Estimates from a network trained on simulations for possibly hypothetical materials

Mn5S2 in C2/c by ML-r²SCAN → shear modulus of elasticity 32.9 GPa
BaYCuSeS2 in Cmcm by ML-r²SCAN+rVV10 → shear modulus of elasticity 32.1 GPa
potassium manganese oxide (KMn8O16) in Cc by ML-r²SCAN+U → shear modulus of elasticity 57 GPa
Ca2AgMg2(AsO4)3 in P21/c by ML-r²SCAN+U → shear modulus of elasticity 48.0 GPa
Hf3CoCu2Al3 intermetallic in P-62m by ML-r²SCAN → shear modulus of elasticity 80 GPa
Ir4ZnNb2Sn intermetallic in P4/mmm by ML-r²SCAN+rVV10 → shear modulus of elasticity 90 GPa
YCd7 intermetallic in Fm-3m by ML-r²SCAN → shear modulus of elasticity 18.7 GPa
NaPbAlF6 in P-31c by ML-r²SCAN → shear modulus of elasticity 23.6 GPa
palladium chromium sulfide (PdCrS4) in P2/m by ML-r²SCAN+rVV10 → shear modulus of elasticity 27.8 GPa
potassium nickel fluoride (K2Ni3F8) in R-3m by ML-r²SCAN → shear modulus of elasticity 19.7 GPa
SrTeNiP2 in I-4m2 by ML-r²SCAN → shear modulus of elasticity 20.3 GPa
In2AsTe in R-3m by ML-r²SCAN → shear modulus of elasticity 31.8 GPa
iron nickel germanide (Fe3Ni7Ge2) in I4/mmm by ML-r²SCAN → shear modulus of elasticity 74 GPa
Sc2PS in P4/mmm by ML-r²SCAN+rVV10 → shear modulus of elasticity 76 GPa
Be2SiTe4 in I-42m by ML-r²SCAN+rVV10 → shear modulus of elasticity 27.3 GPa
CoBa4MgPt4Bi5 in P3m1 by ML-r²SCAN → shear modulus of elasticity 23.0 GPa
yttrium cobalt phosphide (Y3Co4P4) in Cccm by ML-r²SCAN → shear modulus of elasticity 94 GPa
Zr3W in Cm by ML-r²SCAN → shear modulus of elasticity 35.2 GPa
lanthanum magnesium scandium telluride (LaMg2ScTe5) in R-3 by ML-r²SCAN → shear modulus of elasticity 21.2 GPa
lead arsenide (PbAs3) in R-3m by ML-r²SCAN+rVV10 → shear modulus of elasticity 18.4 GPa
chromium tungsten selenide (Cr4WSe8) in F-43m by ML-r²SCAN → shear modulus of elasticity 26.4 GPa
YIn4Fe4Mo3Rh4 in F-43m by ML-r²SCAN → shear modulus of elasticity 57 GPa
aminophenazone in Cc by ML-r²SCAN+rVV10 → shear modulus of elasticity 5.2 GPa
calcium lanthanum oxide (Ca2La2O5) in P-1 by ML-r²SCAN → shear modulus of elasticity 45.2 GPa
Ca8AlBi5AsP in P1 by ML-r²SCAN+rVV10 → shear modulus of elasticity 21.0 GPa
La2Zn4In9Ag3 intermetallic in P4/mmm by ML-r²SCAN → shear modulus of elasticity 26.3 GPa
SrNiF4 in Cmc21 by ML-r²SCAN+U → shear modulus of elasticity 31.0 GPa
Al2Fe4SnAs in P-42m by ML-r²SCAN → shear modulus of elasticity 45.2 GPa
Cr2Ti3GeO11 in P-1 by ML-r²SCAN+U → shear modulus of elasticity 112 GPa
ordered Rb0.5K1.5TeO3 in P-3 by ML-r²SCAN → shear modulus of elasticity 12.9 GPa
Zn4Fe3CoGe8O24 in P21 by ML-r²SCAN+U → shear modulus of elasticity 50 GPa
Zn3B9P4H14 in R3m by ML-r²SCAN+rVV10 → shear modulus of elasticity 12.8 GPa